Estimates, from a fitted model

For each compound: ML-estimated indentation hardness [GPa]; ML-estimated thermal conductivity [W/mK]; ML-estimated melting point [K]; ML-estimated Debye temperature [kelvin]
Pd0.96Pt0.02Bi1.02Ag0.03Se0.893O0.047S0.02: 2.73 5.6 980 180
Ti4.823Ni0.201Si2.528Al0.448: 13.0 10.0 2100 541
Nb5.95Fe7.05: 12.8 7.6 1800 418
Ni0.1Nb0.9C: 25.2 21.8 2800 712
Ta0.98Ni0.02: 1.84 37.7 2900 255
InMn3Sn: 3.75 5.6 1200 285
MgGeP2 (magnesium germanium phosphide): 8.0 21.5 1300 400
O12Tb3Y5: 8.3 6.5 2500 443